Machine-learning estimates, not calculations

Task: estimate the surrogate r2SCAN+rVV10 result for Fm-3m HfN(100) on C2/m NbTe2(10-1).
Answer: work of separation 0.96 J/m²

Task: estimate the surrogate r2SCAN+rVV10 result for an orthorhombic YGe(010)/cubic CoAl(100) stack.
Answer: work of separation 3.97 J/m²

Q: What does surrogate r2SCAN+rVV10 give for P63/mmc GaS(0001) on R-3 In6WO12(12-3-1)?
A: The work of separation is 0.36 J/m².

Q: What does surrogate r2SCAN+rVV10 give for an Ag(111)/BeAl2O4(100) stack (remark: this method failed a lab check: a work of adhesion's change between two substrates)?
A: The work of separation is 1.14 J/m².

Task: estimate the surrogate r2SCAN+rVV10 result for a tetragonal Ir3Si(001)/hexagonal Ta2AlC(0001) stack.
Answer: work of separation 7.01 J/m²

Task: estimate the surrogate r2SCAN+rVV10 result for a cubic SrMg(111)/hexagonal perovskite Ba5Ta4O15(0001) stack (remark: this method failed a lab check: work of separation).
Answer: work of separation 1.74 J/m²

Task: estimate the surrogate r2SCAN+rVV10 result for a cubic CoAl(110)/face-centered cubic Pd(110) stack.
Answer: work of separation 4.32 J/m²

Q: What does surrogate r2SCAN+rVV10 give for P4/mmm K2PdCl4(100) on I4/mmm Ba2ZnN2(101)?
A: The work of separation is 0.69 J/m².